Approximate values: calculated results with some random noise added.

For the 2D heterostructure W$_{0.5}$Mo$_{0.5}$S$_2$/MoSe$_2$, the approximate r2SCAN+rVV10 with HSE06 band edges electron barrier from MoSe$_2$ into Mo$_{0.5}$W$_{0.5}$S$_2$ is about -0.48 eV.
The table lists the approximate r2SCAN+rVV10 with HSE06 band edges electron barrier from GeSe into Mo$_{0.5}$W$_{0.5}$S$_2$ for the 2D heterostructure W$_{0.5}$Mo$_{0.5}$S$_2$/GeSe as -1.12 eV.
Approximate r2SCAN+rVV10 with HSE06 band edges | the 2D heterostructure Sb$_2$Te$_2$Se/PtS$_2$ | electron barrier from PtS$_2$ into Sb$_2$Te$_2$Se | -0.52 eV
With the approximate r2SCAN+rVV10 with HSE06 band edges functional, the electron barrier from ZrS$_2$ into HfSe$_3$ for the 2D heterostructure HfSe$_3$/ZrS$_2$ works out to 0.35 eV.
The entry for the 2D heterostructure GeI$_2$/HfS$_3$ records the approximate r2SCAN+rVV10 with HSE06 band edges electron barrier from HfS$_3$ into GeI$_2$ as 0.7 eV.
For the 2D heterostructure WTe$_2$/WSSe, the approximate r2SCAN+rVV10 with HSE06 band edges electron barrier from WSSe into WTe$_2$ is 0.10 eV.
For the electron barrier from MoSi$_2$N$_4$ into CdBr$_2$ of the 2D heterostructure CdBr$_2$/MoSi$_2$N$_4$, approximate r2SCAN+rVV10 with HSE06 band edges yields 0.01 eV.
The approximate r2SCAN+rVV10 with HSE06 band edges data give the electron barrier from HfS$_2$ into CF for the 2D heterostructure CF/HfS$_2$ as about 0.73 eV.
[approximate r2SCAN+rVV10 with HSE06 band edges] The electron barrier from HgI$_2$ into BiOCl for the 2D heterostructure BiOCl/HgI$_2$ is -0.8 eV.
The approximate r2SCAN+rVV10 with HSE06 band edges electron barrier from WTeSe into MoSi$_2$N$_4$ for the 2D heterostructure MoSi$_2$N$_4$/WTeSe is about 0.39 eV.
Approximate r2SCAN+rVV10 with HSE06 band edges predicts the electron barrier from PtSe$_2$ into In$_2$Se$_3$-oct for the 2D heterostructure In2Se3-oct/PtSe$_2$ to be about -1.06 eV.
Within approximate r2SCAN+rVV10 with HSE06 band edges, the electron barrier from MoSe$_2$ into SnSe$_2$ for the 2D heterostructure SnSe$_2$/MoSe$_2$ comes to -1.37 eV.
The approximate r2SCAN+rVV10 with HSE06 band edges data give the electron barrier from GeSe into WTeSe for the 2D heterostructure WTeSe/GeSe as about -0.91 eV.
Modelling the 2D heterostructure MoTe$_2$/arsenene with approximate r2SCAN+rVV10 with HSE06 band edges, one finds that the electron barrier from arsenene into MoTe$_2$ is -0.22 eV.
For a system consisting of the 2D heterostructure MoSi$_2$N$_4$/BiTeCl, the approximate r2SCAN+rVV10 with HSE06 band edges electron barrier from BiTeCl into MoSi$_2$N$_4$ is 2.1 eV.
Evaluating the electron barrier from ZrSe$_3$ into GeS for the 2D heterostructure GeS/ZrSe$_3$ with approximate r2SCAN+rVV10 with HSE06 band edges gives 1.1 eV.
Within the approximate r2SCAN+rVV10 with HSE06 band edges approximation, the electron barrier from Mo$_{0.75}$W$_{0.25}$S$_2$ into HgI$_2$ for the 2D heterostructure HgI$_2$/W$_{0.25}$Mo$_{0.75}$S$_2$ takes the value 0.35 eV.
